Estimated by a model fitted to DFT

compound, space group, case, theory, remark, result
silicon, -, Ge on Si's site next to interstitial Be, ML-predicted HSE06, -, Fermi-level-dependent binding energy at the valence band's top -0.04 eV
α-Al2O3, R-3c, 1NN complex of one Cu atom in place of a host Al atom with substitutional Zr on the Al site, ML-estimated HSE06, shallow levels aren't counted, -2/-3 charge-state transition energy above the VBM 8.01 eV
anatase TiO2, -, "interstitial Fe atoms, q = 0", estimated r2SCAN, -, migration barrier 0.86 eV
bixbyite Sc2O3, -, Mg on the Sc sublattice adjacent to the Na interstitial, ML-estimated HSE06, shallow levels aren't counted, ε(+1/0) referenced to the valence band edge 0.43 eV
hexagonal BN, -, Al on B's site next to Se on N's site, ML-predicted HSE06, -, binding energy (positive if they attract) (Al_B(-1) + Se_N(0) → Al_B–Se_N(-1)) 2.99 eV
monoclinic HfO2, P21/c, "interstitial F next to interstitial vanadium (V, which isn't a vacancy)", estimated HSE06, shallow levels aren't counted, (-/2-) level relative to the valence band maximum 5.09 eV
BAs, F-43m, "Nb hopping via vacancies, zinc-blende, on B's site, paired with a vacancy of B, charge +1", estimated r2SCAN, -, migration barrier 3.98 eV
cuprite Cu2O, -, Be atom at an interstitial site next to interstitial Ni, ML-HSE06, -, binding energy of the pair in charge state +1 0.24 eV